The numbers that follow are not calculations or measurements: all are machine-learned estimates of what the specified method would give. Some random noise has been added.

For Co(0001) on X1 oxyorthosilicate-type La2SiO5(100) with H at a coverage of 0.30 ML between them (remark: not checked against measurements), we find the ML-estimated r2SCAN work of separation (relaxed, with the impurity staying on whichever surface gives the lower energy) to be about 0.7 J/m2.
Based on ML-estimated HSE06, the binding energy (drop in energy from two distant neutral defects to one neutral pair) for interstitial W trapped at a vacancy on the Si sublattice in SiGe, ordered as zinc blende (the real alloy is random) is estimated at 2.2 eV.
The value we adopt for the ML-estimated HSE06 neutral binding energy (referenced to the two isolated neutral defects, positive if pairing is favoured) of the nearest-neighbour configuration of Ti substituting for Si and Mo on the Si sublattice in silicon is 1.97 eV.
The predicted defect binding energy (pair and separate parts all uncharged, positive means bound) for one In atom in place of a host Ge atom and Ta at an interstitial site on neighbouring sites in germanium, using ML-estimated HSE06, is 1.0 eV.
